Calculated results with some random noise added

{"formula": "wurtzite aluminum nitride", "sg": "P6_3mc", "case": "Ge(Al)–H(i)", "xc": "approximate hybrid DFT (HSE06)", "(2+/0) defect level above the top of the valence band [eV]": 2.44}
{"formula": "monoclinic hafnium oxide", "case": "Ca(Hf)–Nb(Hf)", "xc": "approximate hybrid DFT (HSE06)", "(2-/3-) defect level above the top of the valence band [eV]": 4.96}
{"formula": "germanium-I", "case": "P(Ge)–Va(Ge)", "xc": "approximate hybrid DFT (HSE06)", "(2-/3-) defect level above the top of the valence band [eV]": 0.7}
{"formula": "hexagonal lanthanum oxide", "case": "H(i)–H(i)", "xc": "approximate hybrid DFT (HSE06)", "(0/2-) defect level above the top of the valence band [eV]": 2.9}
{"formula": "CaF2", "sg": "Fm-3m", "case": "Na on Ca's site next to O on F's site", "xc": "approximate hybrid DFT (HSE06)", "remark": "the host may rearrange around Na_Ca–O_F(+1)", "(2+/+) defect level above the top of the valence band [eV]": 1.01}
{"formula": "wurtzite GaN", "sg": "P63mc", "case": "C on N's site next to Si on Ga's site", "xc": "approximate hybrid DFT (HSE06)", "(+/0) defect level above the top of the valence band [eV]": 0.79}
{"formula": "alpha-quartz SiO2", "sg": "P3221", "case": "C on Si's site next to interstitial Li", "xc": "approximate hybrid DFT (HSE06)", "remark": "C_Si–Li_i can rearrange into a lower defect", "(+/0) defect level above the top of the valence band [eV]": 5.46}
{"formula": "2H-tungsten diselenide", "case": "P(Se)–P(Se)", "xc": "approximate hybrid DFT (HSE06)", "remark": "P_Se–P_Se(-1) has its parts in two layers; P_Se–P_Se(-2) has its parts in two layers", "(-/2-) defect level above the top of the valence band [eV]": 0.24}
{"formula": "monoclinic zirconia", "case": "La(Zr)–Sr(Zr)", "xc": "approximate hybrid DFT (HSE06)", "remark": "the host may rearrange around La_Zr–Sr_Zr(-1)", "(-/3-) defect level above the top of the valence band [eV]": 2.49}
{"formula": "ordered Hf0.5Zr0.5O2", "sg": "Pc", "case": "Ga(Hf)–Va(O), an ordered alloy", "xc": "approximate hybrid DFT (HSE06)", "(-/2-) defect level above the top of the valence band [eV]": 4.63}
{"formula": "2H-molybdenum disulfide", "case": "F(S)–N(S)", "xc": "approximate hybrid DFT (HSE06)", "acceptor ionization energy (0/-) [eV]": 1.36}
{"formula": "4H-silicon carbide", "case": "F(C)–Va(C)", "xc": "approximate hybrid DFT (HSE06)", "acceptor ionization energy (0/-) [eV]": 2.54}
{"formula": "α-alumina", "case": "N(O)–N(O)", "xc": "approximate hybrid DFT (HSE06)", "remark": "N_O–N_O(+4) may not be converged; the host may rearrange around N_O–N_O(+3); the host may rearrange around N_O–N_O(+4)", "(4+/3+) defect level above the top of the valence band [eV]": 0.55}
{"formula": "cubic BAs", "sg": "F-43m", "case": "As on B's site next to As on B's site", "xc": "approximate hybrid DFT (HSE06)", "(3+/2+) defect level above the top of the valence band [eV]": 0.21}
{"formula": "cubic scandium oxide", "case": "Si(Sc)–Va(O)", "xc": "approximate hybrid DFT (HSE06)", "(3+/2+) defect level above the top of the valence band [eV]": 3.61}
{"formula": "diamond cubic silicon", "sg": "Fd-3m", "case": "Ge(Si)–S(Si)", "xc": "approximate hybrid DFT (HSE06)", "(+/0) defect level above the top of the valence band [eV]": 0.67}
{"formula": "zinc-blende gallium antimonide", "sg": "F-43m", "case": "Te(Sb)–Va(Ga)", "xc": "approximate hybrid DFT (HSE06)", "(-/2-) defect level above the top of the valence band [eV]": 0.3}
{"formula": "InGaZnO4", "sg": "P2/m", "case": "Hf on In's site next to a vacancy of Zn, an ordered alloy", "xc": "approximate hybrid DFT (HSE06)", "remark": "the host may rearrange around Hf_In–v_Zn(+1)", "(+/-) defect level above the top of the valence band [eV]": 0.43}
{"formula": "wurtzite zinc oxide", "case": "Va(Zn)–Va(Zn)", "xc": "approximate hybrid DFT (HSE06)", "remark": "the host may rearrange around v_Zn–v_Zn(0); the host may rearrange around v_Zn–v_Zn(-1)", "acceptor ionization energy (0/-) [eV]": 0.77}
{"formula": "rhombohedral perovskite lanthanum aluminate", "case": "Ca(La)–Mg(Al)", "xc": "approximate hybrid DFT (HSE06)", "remark": "the host may rearrange around Ca_La–Mg_Al(+1)", "(+/0) defect level above the top of the valence band [eV]": 0.49}
{"formula": "beta-Ga2O3", "sg": "C2/m", "case": "F on O's site next to Ge on Ga's site", "xc": "approximate hybrid DFT (HSE06)", "(2+/0) defect level above the top of the valence band [eV]": 4.08}
{"formula": "beta-silicon nitride", "sg": "P6_3/m", "case": "C(Si)–P(Si)", "xc": "approximate hybrid DFT (HSE06)", "acceptor ionization energy (0/-) [eV]": 3.48}
{"formula": "rutile SnO2", "sg": "P42/mnm", "case": "Zn on Sn's site", "xc": "approximate hybrid DFT (HSE06)", "(+/0) defect level above the top of the valence band [eV]": 0.25}
{"formula": "bromellite (beryllium oxide)", "case": "F(O)–Va(O)", "xc": "approximate hybrid DFT (HSE06)", "acceptor ionization energy (0/-) [eV]": 7}